A machine-learned model estimated all of the following values to approximate the stated functional; they are not calculations or measurements. Some random noise has been added.

For reference, the estimated r2SCAN relaxed work of separation for YF3(111) (β-YF3 structure) covered first with 1.0e15 atoms/cm² of O and then with Ni(001) (remark: not checked against measurements) is 0.7 J/m².
What does estimated r2SCAN give for the relaxed work of separation (cost per unit area of detaching the film, with the impurity on the more favourable face) of Cu(111) on Ti-ended Ti5Si3(10-11) (Mn5Si3 structure) with 4.9e14 atoms/cm² of P where the two meet (remark: not checked against measurements)? 1.76 J/m².
We consider a layer of Ni(001) on a substrate of ilmenite-type MgTiO3(10-14) with a sheet density of 1.1e15 S atoms per cm² sandwiched between them (remark: not checked against measurements), for which the estimated r2SCAN work of separation is about 0.13 J/m².
In the estimated r2SCAN description of Ru(0001) in contact with lithium niobate-type LiTaO3(10-10) across an interface containing B at 2/3 monolayer coverage (remark: not checked against measurements), the relaxed work of adhesion is 1.4 J/m².
In the case of a layer of Au(111) on a substrate of TaSi2(11-21) (C40 structure) with 0.44 ML of C sandwiched between them (remark: not checked against measurements), the relaxed separation work from estimated r2SCAN is 1.55 J/m2.
We consider Cu(001) on Ta3N5(110) (pseudobrookite structure) with C at a coverage of 2/3 ML trapped beneath the film (remark: this method failed its lab check), for which the estimated r2SCAN+rVV10 relaxed work of separation is 0.3 J/m2.
The value we adopt for the estimated r2SCAN relaxed work of adhesion of the CuAu(101)/Co2Si-type Ni2Si(210) stack with 12.9 N atoms per square nanometre between the layers (remark: not checked against measurements) is 0.09 J/m2.
Modelling the Ag(001)/IrO2(101) (rutile structure) interface with 0.58 ML of Cr (remark: not checked against measurements) with estimated r2SCAN, one finds that the relaxed separation energy per unit area is 1.4 J/m2.
